Predictions of a model fitted to DFT for known or invented materials

ML-HSE06 with spin–orbit coupling gives Al0.125Ga0.875As0.4375Sb0.5625/In0.5625Ga0.4375As0.75P0.25 on InP(110) (remark: this method failed a lab check) a valence-band offset (Al0.125Ga0.875As0.4375Sb0.5625 minus In0.5625Ga0.4375As0.75P0.25) of 0.48 eV.